Predictions of a model fitted to DFT for real and hypothetical materials:

compound & method & remark & static dielectric constant \\
\hline
a-Hf0.28Zr0.27Al0.26Y0.19O1.78 & ML-r2SCAN & a learned potential made the glass & 18.0 \\
a-Sn0.86Ge0.07Al0.07Ox & ML-r2SCAN & a learned potential made the glass & 14.1 \\
a-In0.62Nb0.38O1.88 & ML-r2SCAN & a learned potential made the glass & 19.4 \\
a-Al0.36Si0.31Ge0.22P0.11O1.88 & ML-r2SCAN & a learned potential made the glass & 5.35 \\
amorphous Si65P35 oxide & ML-r2SCAN & a learned potential made the glass & 4.20 \\
amorphous Sn58Al42 oxynitride with 31% N & ML-r2SCAN & a learned potential made the glass & 15.6 \\
amorphous Ti46Zr32Ir22 oxide & ML-r2SCAN & a learned potential made the glass & 24.0 \\
a-Zr0.69La0.15Ba0.16O1.76 & ML-r2SCAN & a learned potential made the glass & 21.4 \\